Estimates from a network trained on simulations for possibly hypothetical materials (not first-principles results).

ML-r²SCAN with HSE06's shift predicts that amorphous Cu92Te8 oxide (remark: a learned potential made the glass; this method failed a lab check) has an estimated Tauc gap of 3.2 eV.
ML-r²SCAN with HSE06's shift gives amorphous Hf0.75Si0.25O1.5N0.33 (remark: a learned potential made the glass; this method failed a lab check) an estimated Tauc gap of 4.3 eV.
ML-r²SCAN with HSE06's shift predicts that amorphous Te65Si17As13S5 (remark: a learned potential made the glass; this method failed a lab check) has an estimated Tauc gap of 0.8 eV.
ML-r²SCAN with HSE06's shift gives amorphous TiO2-Bi2O3-GeO2 (molar ratio 58:23.5:18.5) (remark: a learned potential made the glass; this method failed a lab check) an estimated Tauc gap of 3.8 eV.